Output of a DFT surrogate for real and hypothetical materials.

Ag2Ti2B3 (C2/m)
functional: ML-r²SCAN
lowest plasmon: 15.3 eV

PbO2(CO2) (C2)
functional: ML-r2SCAN+rVV10
cohesive energy: 4.89 eV/atom

BaCaCl<sub>4</sub> (I4<sub>1</sub>/a)
functional: ML-r2SCAN+rVV10 shifted to the HSE06 gap
birefringence at 589 nm: 0.0080

La5Pt6 (Cmmm)
functional: ML-r²SCAN
reflectance (550 nm): 46.3 %

Ca<sub>5</sub>Ga<sub>6</sub>O<sub>14</sub> (Cm)
functional: ML-r2SCAN shifted to the HSE06 gap
refractive index at 589 nm: 1.78

Sr-gehlenite (Sr<sub>2</sub>Al<sub>2</sub>SiO<sub>7</sub>) (P-42<sub>1</sub>m)
functional: ML-r2SCAN+rVV10 shifted to the HSE06 gap
refractive index at 589 nm (along c): 1.66

AlNi<sub>2</sub> (Pnma)
functional: ML-r²SCAN
unscreened plasma energy of free electrons: 3.87 eV

In<sub>2</sub>Te<sub>3</sub> (I4<sub>1</sub>md), V<sub>Te</sub> defect, Δμ at the growth limit of lowest defect ΔH<sub>f</sub>
functional: ML-r2SCAN+rVV10 with HSE06 band edges
remark: further charges may be stable
formation energy with Fermi level at valence band top (charge 0): 1.50 eV